# Values estimated by a neural network

Calculations on monoclinic KSnPO4 [P21/m] with ML-r²SCAN yield an energy of formation of -2.18 eV/atom.

With ML-r2SCANh, we obtain for trigonal K4MgMo3O12 [P321] (remark: without LO-TO splitting) a top optical phonon of 967 cm-1.

With ML-r²SCAN, we obtain for a-La2O3–Al2O3–SiO2 (43 mol% La2O3, 22.3 mol% Al2O3, 34.7 mol% SiO2) (remark: a learned potential made the glass) a predicted gap with tail states of 4.30 eV.

Calculations on trigonal BiGa8V7O24 [P-3m1] with ML-HSE yield an electronic permittivity of 4.73.

With ML-r²SCAN, we obtain for In2SiS4 [C2/m] a mean electron mass of 0.35 m_e.

With ML-r2SCAN+U, we obtain for tetragonal NdRuAsO [P4/nmm] (remark: 4f levels left out) a predicted band gap of 0.00 eV.

With ML-r2SCAN+rVV10, we obtain for monoclinic KLiYCl5 [C2/c] an energy of formation of -2.45 eV/atom.

With ML-r2SCAN+U, we obtain for Ga and Mo on each other's sites in GaMoO4 [Cmmm] (charge: 0) an energy to exchange two nearby atoms of 0.76 eV.

With ML-r2SCAN+rVV10, we obtain for orthorhombic Mg2TeO5 [Cmcm] a predicted band gap of 3.05 eV.

Calculations on the α-FeSi2–Cd2SeTe (110) interface with ML-r²SCAN yield an interface energy of 1.80 J/m².

Calculations on orthorhombic HfZrSi [Ima2] with ML-r²SCAN yield a plasma frequency of 3.33 eV.

With ML-r2SCAN with HSE06 band edges, we obtain for N on O's site in BaZn(BO3)F [P-6] (remark: further charges may be stable) a transition level above valence band (0/-1) of 2.75 eV.

With ML-r²SCAN, we obtain for rhombohedral Hf2V3Si4 [R-3c] a shear modulus of 123 GPa.

With ML-r²SCAN, we obtain for a tetragonal Mn2Cu3IrOs6(001) slab [I4/mmm] a surface energy of 2.31 J/m2.

With ML-r²SCAN, we obtain for a crystalline Zr3HfN4 gate on HfO2, interfacial oxygen 4.5 nm⁻² (remark: a learned potential made the glass; this method failed a lab check) an effective work function of 4.05 eV.

With ML-r2SCAN+rVV10, we obtain for orthorhombic CaRb2GeO4 [I222] a mean electron mass of 0.45 m_e.